Estimated by a model fitted to DFT

| formula | functional | remark | work of separation (WoS) [J m⁻²] |
|---|---|---|---|
| Ni (111) [Fm-3m]/PbTi3O7 (001) [P2_1/m] junction | ML-r2SCAN+rVV10 | this method failed a lab check: work of separation | 1.61 |
| V (110) [Im-3m]/HfO2 (110) [Pca2_1] junction | ML-r2SCAN+rVV10 | this method failed a lab check: work of separation | 3.06 |